Estimates for ideal, clean interfaces

{"compound": "Pm-3m HoTl(110) on a P63/mmc Ho(10-10) substrate", "method": "surrogate r2SCAN+rVV10", "separation work [J m⁻²]": 2.07}
{"compound": "R-3m CaCN2(01-12) on I-42d CaGeN2(100)", "method": "surrogate r2SCAN+rVV10", "separation work [J m⁻²]": 1.38}